Estimated by a model fitted to DFT

ML-estimated r2SCAN+rVV10 run on Pm-3m BaNbO3(110) on Pm-3m YB6(110) finished: work of separation = 2.7 J m-2
ML-estimated r2SCAN+rVV10 run on P-421c Pd4S(100) on R-3m Sr2NI(10-14) (remark: this method failed a lab check: work of separation) finished: work of separation = 1.55 J m-2
ML-estimated r2SCAN+rVV10 run on Pm-3m TiIr3(100) on R-3m MgAl2Se4(0001) (remark: this method failed a lab check: work of separation) finished: work of separation = 1.33 J m-2
ML-estimated r2SCAN+rVV10 run on orthorhombic Y4C5 (010)/face-centered cubic Ni (110) interface finished: work of separation = 3.56 J m-2
ML-estimated r2SCAN+rVV10 run on L12 VRh3 (110)/antiperovskite K3OI (100) interface (remark: this method failed a lab check: work of separation) finished: work of separation = 2.05 J m-2
ML-estimated r2SCAN+rVV10 run on tetragonal CuAl2 (101)/NiAs-type RhTe (10-10) interface finished: work of separation = 1.85 J m-2
ML-estimated r2SCAN+rVV10 run on tetragonal Cr5B3 (101)/cubic ScAl3 (110) interface finished: work of separation = 3.88 J m-2
ML-estimated r2SCAN+rVV10 run on α-CdP2 (010)/ferroelectric orthorhombic ZrO2 (100) interface finished: work of separation = 0.62 J m-2
ML-estimated r2SCAN+rVV10 run on Fm-3m HfN(100) on P63mc BeO(11-20) (remark: this method failed a lab check: work of separation) finished: work of separation = 2.56 J m-2
ML-estimated r2SCAN+rVV10 run on CrB-type NiB (110)/hexagonal AlB2 (10-12) interface finished: work of separation = 3.13 J m-2
ML-estimated r2SCAN+rVV10 run on L21 Co2FeAl (110)/loellingite FeAs2 (001) interface (remark: this method failed a lab check: work of separation) finished: work of separation = 3.06 J m-2
ML-estimated r2SCAN+rVV10 run on Cu (001)–VC (001) (rock salt structure) interface (remark: this method has passed no lab check, and failed one on pairs that react) finished: work of separation = 2.49 J m-2
ML-estimated r2SCAN+rVV10 run on tetragonal CrO2 (101)/triclinic HfZrO4 (101) [baddeleyite (-101)] interface (remark: this method failed a lab check: work of separation) finished: work of separation = 1.9 J m-2
ML-estimated r2SCAN+rVV10 run on pyrite-type PtAs2 (100)/cubic CsCl (110) interface finished: work of separation = 0.28 J m-2
ML-estimated r2SCAN+rVV10 run on tetragonal NbAs (001)/cubic Y2Ti2O7 (100) interface (remark: this method failed a lab check: work of separation) finished: work of separation = 1.65 J m-2
ML-estimated r2SCAN+rVV10 run on Al(111) on Mo-ended MoB2(0001) (rhombohedral MoB2 structure) (remark: this method has passed no lab check, and failed one on pairs that react) finished: work of separation = 4.06 J m-2
ML-estimated r2SCAN+rVV10 run on L21 Co2FeSi (110)/hexagonal TaB2 (0001) interface finished: work of separation = 4.91 J m-2
ML-estimated r2SCAN+rVV10 run on cubic Fe (111)/B20 PdGa (111) interface finished: work of separation = 3.93 J m-2
ML-estimated r2SCAN+rVV10 run on Pm-3m LaZn(110) on I41/a BaWO4(112) (remark: this method failed a lab check: work of separation) finished: work of separation = 1.02 J m-2
ML-estimated r2SCAN+rVV10 run on Rh(001) on WO3(−101) (monoclinic tungsten trioxide structure) (remark: this method failed a lab check: a work of adhesion's change between two substrates) finished: work of separation = 0.99 J m-2
ML-estimated r2SCAN+rVV10 run on orthorhombic HfSi (210)/γ′-Cu3Al (001) interface finished: work of separation = 2.59 J m-2
ML-estimated r2SCAN+rVV10 run on tetragonal CoPt (101)/cubic KCl (100) interface (remark: this method failed a lab check: work of separation) finished: work of separation = 0.43 J m-2
ML-estimated r2SCAN+rVV10 run on tetragonal LaCuOS (001)/tetragonal MgAs4 (100) interface finished: work of separation = 1.35 J m-2
ML-estimated r2SCAN+rVV10 run on orthorhombic Pd3B (001)/tetragonal TiAl3 (112) interface finished: work of separation = 3.56 J m-2
ML-estimated r2SCAN+rVV10 run on bcc Na (110)/hexagonal AlB2 (10-12) interface finished: work of separation = 1.49 J m-2
ML-estimated r2SCAN+rVV10 run on P4/mcc NbTe4(100) on Pmn21 WTe2(001) finished: work of separation = 0.3 J m-2
ML-estimated r2SCAN+rVV10 run on tetragonal CrO2 (100)/δ-Ni2Si (100) interface finished: work of separation = 2.01 J m-2
ML-estimated r2SCAN+rVV10 run on Cd (0001)–NbB (010) (CrB structure) interface (remark: this method has passed no lab check, and failed one on pairs that react) finished: work of separation = 2.62 J m-2
ML-estimated r2SCAN+rVV10 run on monoclinic HfTe3 (001)/Pu2C3-type Y2C3 (110) interface finished: work of separation = 1.77 J m-2
ML-estimated r2SCAN+rVV10 run on B2 TiRe (110)/monoclinic BaBiO3 (10-1) interface (remark: this method failed a lab check: work of separation) finished: work of separation = 3.89 J m-2
ML-estimated r2SCAN+rVV10 run on β-MoTe2 (001)/tetragonal Ti5Te4 (110) interface finished: work of separation = 0.36 J m-2
ML-estimated r2SCAN+rVV10 run on P6222 NbSi2(10-10) on R-3m CaCN2(11-20) (remark: this method failed a lab check: work of separation) finished: work of separation = 1.23 J m-2